Values estimated by a neural network for materials that may not exist

Calculations on a cadmium diarsenide (100)/scandium oxysulfide (0001) stack with ML-r2SCAN+rVV10 with HSE06 band edges yield a valence offset (film less substrate) of 1.57 eV.